Within ML-r2SCAN, a-(La2O3)0.85(Ta2O5)0.15 (remark: a learned potential made the glass) is found to have a total dielectric constant (electronic + ionic) of 26.